# Machine-learning estimates for real and hypothetical materials (not simulated directly)

[ML-r²SCAN+U] gold cobalt fluoride AuCoF6 in R-3, #148: effective mass of conduction electrons within the a–b plane = 3.7 m0
[ML-r²SCAN+rVV10] Se4SiSr2 in P4212, #90: predicted E_gap with SO coupling = 2.73 eV
[ML-r²SCAN+rVV10] RbHo2Ag3Te5 in Cmcm, at 300 K: lattice thermal conductivity (kL) = 0.63 W/(m K)
[ML-r²SCAN] Au2GePd5 in I4/mmm, #139: interband imaginary permittivity ε″ at 1.25 eV = 45.9
[ML-r²SCAN] Li-Hg-Ga compound Li5Hg6Ga in Cmmm, #65: rms Fermi velocity ⟨v_F²⟩^(1/2) = 10.0 ×10⁵ m/s
[ML-r²SCAN with HSE06 band edges] KO3P in P21/c, #14, N substituting for O (N(O)), at the chemical potential limit most favorable to the defect (remark: further charges may be stable): E_form at the VBM (q = -1) = 4.70 eV
[ML-r²SCAN+rVV10] Bi4ZnSe7 in C2/m: m*_DOS (electrons) = 0.32 m0
[ML-r²SCAN] Hf3Mn2Ni in P4/mmm: interband imaginary permittivity ε″ at 0.75 eV = 41.7